Estimated by a model fitted to DFT

compound & system & method & migration barrier [eV] \\
\hline
Al2O3 & Cd_Al–V_Al pair with charge -4, θ-phase & surrogate r2SCAN & 2.39 \\